Formula; Space group; Case; Theory; Result
Ag2As3Li4Na3S12; Amm2, No. 38; -; ML-r²SCAN; mean lattice thermal conductivity with one isotope of each element at 300 K by the Boltzmann equation in r2SCAN 0.51 W/(m K)
HfGeO4; Pbcm; Ge and Hf on each other's sites, charge: 0; ML-r²SCAN; energy to exchange two nearby atoms 2.14 eV
La3O6Tl; Ia-3, No. 206; -; ML-r2SCAN+U; shear modulus 36.5 GPa
BaCu4K2S16Ta2; I-4, No. 82; -; ML-HSE; estimated band gap 2.66 eV
Ca2Cr2O7; P-1, No. 2; -; ML-r2SCAN+U and HSE06; electronic permittivity 3.94
Br4Cs2I2Pt; I4/mmm, No. 139; -; ML-r2SCAN+rVV10; estimated band gap 0.86 eV
CuGaMnS3; I2_12_12_1, No. 24; (101) surface plane, from the bulk band edges; ML-r2SCAN+rVV10; ionization energy 5.51 eV
S2Sc; P2_1/c, No. 14; calculated at 300 K; ML-r²SCAN; isotopically pure lattice thermal conductivity 3.3 W/(m K)